Calculated results with some random noise added

## wurtzite GaN (space group P63mc), Cd on Ga's site next to Fe on Ga's site
approximate HSE06 results
binding energy of the complex for Cd_Ga[0] + Fe_Ga[0] -> (Cd_Ga–Fe_Ga)[0] (> 0 is attractive): 0.46 eV

## Si (elemental silicon), gold–lithium complex (Au_Si–Li_i)
approximate HSE06 results
binding energy of the complex for Au_Si[0] + Li_i[+] -> (Au_Si–Li_i)[+] (> 0 is attractive): 0.06 eV

## monoclinic hafnium dioxide, sulfur–vacancy complex (S_O–V_O)
approximate HSE06 results
remark: a level of S_O–v_O may be missing
E(4+/2+) - E_VBM: 1.72 eV